Estimates, from a fitted model

For each compound: ML-estimated band gap [eV]; ML-estimated melting point [K]; ML-estimated polycrystalline bulk modulus [GPa]; ML-estimated high-frequency dielectric constant; ML-estimated total thermal conductivity [W/mK]
Ag3PdCl3: 2.10, 698, 40.3, 4.84, 0.297
Sr0.83La0.17Ti0.9Fe0.1O3: 2.62, 1920, 164, 5.1, 2.17
monoclinic NaSmO2 (space group P21/c, No. 14): 5.24, 2104, 89, 3.51, 3.56
Bi4Pd(SO3)4: 2.05, 949, 49.1, 4.70, 1.59
GdNaWO5 (space group P21/c): 3.81, 1565, 95, 4.11, 1.93
cubic Br6PtRb2 (space group Fm-3m, No. 225): 1.81, 805, 13.8, 3.87, 0.65
In8S1.66Te13.34: 1.00, 907, 24.4, 10.3, 0.56
Ca3In2P4: 1.48, 1517, 55, 8.8, 2.59
PrAl0.1In0.9O3: 4.15, 2073, 163, 4.24, 3.03
CsScTe2O8: 3.30, 1502, 57, 3.29, 2.59
Ba2As0.96P1.04S5: 2.61, 1176, 29.8, 5.0, 0.88
Ba3As12In4Zn6Ga2: 0.80, 1302, 52, 11.9, 1.17
Cu2OS3: 1.57, 834, 56, 7.5, 3.98
CdAg2SbPS6: 2.16, 894, 32.1, 6.8, 0.433
β-YB3H12: 5.92, 559, 18.2, 2.69, 4.80
BiOBr0.63I0.37: 1.91, 919, 41.8, 6.9, 0.87
Ti1.64Fe0.36CuS4: 0.37, 1341, 97, 14.3, 1.36
ErCr2SbO6: 2.01, 1836, 165, 5.3, 1.96
Hf2Co2O7: 1.87, 2182, 219, 5.5, 5.2
Dy3AlS6 (space group Cmc21): 2.99, 1721, 77, 5.7, 1.58
GeO: 1.97, 1023, 39.6, 6.1, 6.4
Tl2Cu2GeS4: 1.80, 951, 42.3, 7.9, 0.68
CuNi(ZnN)4: 1.39, 1356, 131, 8.3, 7.6
Cs2Si12B2H2O27: 7.48, 1242, 64, 2.41, 2.22